- ZrO2 (210) (polar orthorhombic hafnia type)–Cu (111) interface: ML-r2SCAN+rVV10 (remark: this method failed a lab check) work of separation 1.08 J m-2
- Si-ended X1 oxyorthosilicate-type La2SiO5 (010)–Be (0001) interface: ML-r2SCAN+rVV10 (remark: this method failed a lab check) work of separation 0.88 J m-2
- wurtzite-type ZnO (11−20)–Pt (001) interface: ML-r2SCAN+rVV10 (remark: this method failed a lab check) work of separation 1.71 J m-2
- Ti(0001) on OsB2(210) (ruthenium diboride structure): ML-r2SCAN+rVV10 (remark: this method failed a lab check) work of separation 5.23 J m-2
- K(110) on YPO4(100) (zircon structure): ML-r2SCAN+rVV10 (remark: this method failed a lab check) work of separation 0.46 J m-2
- thortveitite-type Y2Si2O7 (111)–In (101) interface: ML-r2SCAN+rVV10 (remark: this method failed a lab check) work of separation 0.50 J m-2
- Hf-ended aluminium diboride-type HfB2 (0001)–Sn (100) interface: ML-r2SCAN+rVV10 (remark: this method failed a lab check) work of separation 3.27 J m-2
- rhombohedral perovskite-type LaAlO3 (10−10)–La (111) interface: ML-r2SCAN+rVV10 (remark: this method failed a lab check) work of separation 1.55 J m-2